Surrogate-model predictions

anatase titanium dioxide, Sc-O pair (Sc_Ti–O_Ti) by estimated hybrid DFT (HSE06) (remark: shallow levels aren't counted) -> (0/1−) charge transition level below the CBM 2.04 eV
rutile tin dioxide (P4_2/mnm, #136), Si-In pair (Si_Sn–In_Sn) by ML-estimated hybrid DFT (HSE06) (remark: shallow levels aren't counted) -> donor ionization energy (1+/0) 2.44 eV
α-Al2O3 (R-3c), In on Al's site next to N on O's site by estimated hybrid DFT (HSE06) (remark: shallow levels aren't counted) -> (3+/1+) charge transition level below the CBM 7.09 eV
cubic scandia (Ia-3, #206), Fe-Be pair (Fe_Sc–Be_Sc) by ML-estimated hybrid DFT (HSE06) (remark: shallow levels aren't counted) -> (2+/1+) charge transition level below the CBM 5.05 eV
monoclinic hafnia, Sr-P pair (Sr_Hf–P_Hf) by ML-predicted hybrid DFT (HSE06) (remark: shallow levels aren't counted) -> (1−/3−) charge transition level below the CBM 1.13 eV
rhombohedral LAO, Co-Sr pair (Co_i–Sr_La) by estimated hybrid DFT (HSE06) (remark: shallow levels aren't counted) -> (0/1−) charge transition level below the CBM 0.83 eV
zinc-blende ZnSe (F-43m), Si on Se's site next to Sn on Zn's site by ML-hybrid DFT (HSE06) (remark: shallow levels aren't counted) -> donor ionization energy (1+/0) 1.76 eV
2H-tungsten diselenide, Mg-C pair (Mg_W–C_W) by ML-predicted hybrid DFT (HSE06) (remark: shallow levels aren't counted) -> (0/1−) charge transition level below the CBM 0.97 eV
aluminum nitride (AlN), Ti-La pair (Ti_Al–La_Al) by surrogate hybrid DFT (HSE06) (remark: shallow levels aren't counted) -> donor ionization energy (1+/0) 1.98 eV
hexagonal lanthana (P-3m1, #164), Zn-C pair (Zn_La–C_La) by surrogate hybrid DFT (HSE06) (remark: shallow levels aren't counted) -> (5+/4+) charge transition level below the CBM 5.28 eV
diamond cubic Si (Fd-3m), B on Si's site next to W on Si's site by ML-predicted hybrid DFT (HSE06) (remark: shallow levels aren't counted) -> donor ionization energy (1+/0) 0.19 eV
magnesium oxide (MgO), H-Cu pair (H_i–Cu_i) by ML-predicted hybrid DFT (HSE06) (remark: shallow levels aren't counted) -> (3+/2+) charge transition level below the CBM 4.7 eV
bixbyite indium(III) oxide, Li-Be pair (Li_i–Be_In) by ML-hybrid DFT (HSE06) (remark: shallow levels aren't counted) -> donor ionization energy (1+/0) 1.87 eV
α-quartz silica, S-Be pair (S_O–Be_Si) by ML-hybrid DFT (HSE06) (remark: shallow levels aren't counted) -> donor ionization energy (1+/0) 5.48 eV
HfSiO4 (I41/amd), Cu on Hf's site next to F on O's site by ML-predicted hybrid DFT (HSE06) (remark: shallow levels aren't counted) -> (1−/2−) charge transition level below the CBM 4.26 eV
monoclinic ZrO2 (P21/c), Ca on Zr's site next to interstitial Zr by ML-predicted hybrid DFT (HSE06) (remark: shallow levels aren't counted) -> (0/1−) charge transition level below the CBM 0.56 eV
alpha-quartz germania (P3_121, #152), Ni-Al pair (Ni_Ge–Al_Ge) by ML-hybrid DFT (HSE06) (remark: shallow levels aren't counted) -> (2+/1+) charge transition level below the CBM 5.46 eV
gallium nitride (GaN), Co-C pair (Co_i–C_N) by ML-predicted hybrid DFT (HSE06) (remark: shallow levels aren't counted) -> donor ionization energy (1+/0) 1.09 eV
4H-SiC (P63mc), Cl on C's site next to In on Si's site by ML-hybrid DFT (HSE06) (remark: shallow levels aren't counted) -> (0/1−) charge transition level below the CBM 0.24 eV
zinc telluride (ZnTe), Re-Be pair (Re_Zn–Be_Zn) by estimated hybrid DFT (HSE06) (remark: shallow levels aren't counted) -> (0/1−) charge transition level below the CBM 0.42 eV
β-gallium(III) oxide (C2/m, #12), Cl-S pair (Cl_i–S_O) by ML-estimated hybrid DFT (HSE06) (remark: shallow levels aren't counted) -> (0/1−) charge transition level below the CBM 0.58 eV
monoclinic HZO (HfZrO4) (Pc, #7), vacancy-La pair (V_Hf–La_Zr), an ordered alloy by estimated hybrid DFT (HSE06) (remark: shallow levels aren't counted) -> donor ionization energy (1+/0) 4.79 eV
cubic boron nitride (BN) (F-43m, #216), Ni-Ni pair (Ni_i–Ni_i) by ML-hybrid DFT (HSE06) (remark: shallow levels aren't counted) -> (0/1−) charge transition level below the CBM 0.59 eV
sphalerite (zinc sulphide), vacancy-Mg pair (V_Zn–Mg_Zn) by estimated hybrid DFT (HSE06) (remark: shallow levels aren't counted) -> donor ionization energy (1+/0) 3.23 eV